ML estimates for possibly hypothetical materials (not calculations)

ML-r2SCAN+rVV10 predicts that the (13-1) surface of CaYAuTe3 in C2/m has a surface energy of 0.51 J m⁻².
ML-r2SCAN predicts that the (112) facet of HfCoBe in Pnma has a surface energy of 2.28 J m⁻².
ML-r2SCAN gives the (101) facet of Ba2AgO4 in I4/mmm a surface energy of 0.72 J m⁻².
ML-r2SCAN predicts that the (103) facet of Ca2CoNi2 in Immm has a surface energy of 1.00 J m⁻².
ML-r2SCAN predicts that the (0001) facet of Fe2Al in P-3m1 has a surface energy of 2.21 J m⁻².
ML-r2SCAN predicts that the (012) facet of CoAgZn6 in Pmm2 has a surface energy of 1.07 J m⁻².
ML-r2SCAN gives the (001) facet of TiCo2Cu in P4/mmm a surface energy of 2.40 J m⁻².
ML-r2SCAN predicts that the (010) surface of Mg5Zn2 in Ibam has a surface energy of 0.79 J m⁻².
ML-r2SCAN gives the (21-30) facet of Pt2CuZn3 in P6_3/mmc a surface energy of 1.42 J m⁻².
ML-r2SCAN predicts that the (011) surface of NbFe2B4 in Immm has a surface energy of 3.03 J m⁻².
ML-r2SCAN predicts that the (001) surface of Ca5Pm7Bi2Sn2N4 in P2/m has a surface energy of 0.82 J m⁻².
ML-r2SCAN gives the (1-20) facet of Sc4Hf3O12 in P-1 a surface energy of 1.11 J m⁻².
ML-r2SCAN gives the (010) facet of Rb4P2S6·4H2O in P2_1/c a surface energy of 0.21 J m⁻².
ML-r2SCAN+rVV10 gives the (111) facet of Ge3HfO in P4/mmm a surface energy of 1.06 J m⁻².
ML-r2SCAN predicts that the (10-13) surface of Ta2In3Al in P63/mmc has a surface energy of 1.05 J m⁻².
ML-r2SCAN predicts that the (0001) facet of La4PdAu2 in R-3m has a surface energy of 0.62 J m⁻².
ML-r2SCAN gives the (310) facet of BiAl2Te4 in I4/m a surface energy of 0.25 J m⁻².
ML-r2SCAN+U gives the (01-12) facet of PNiO3 in R-3 a surface energy of 0.81 J m⁻².
ML-r2SCAN predicts that the (100) facet of KSrBiMoO6 in P2_1 has a surface energy of 0.39 J m⁻².
ML-r2SCAN predicts that the (113) facet of RuCuBe2 in P4/mmm has a surface energy of 2.53 J m⁻².
ML-r2SCAN predicts that the (01-15) facet of Ta3Zr13 in R-3m has a surface energy of 1.86 J m⁻².
ML-r2SCAN predicts that the (20-1) surface of U4Al2InGa2C6 in Cm has a surface energy of 1.27 J m⁻².
ML-r2SCAN predicts that the (110) surface of CrFe3N4 in Immm has a surface energy of 1.25 J m⁻².
ML-r2SCAN+U gives the (10-14) facet of Ca2CrOsO6 in R-3 a surface energy of 1.53 J m⁻².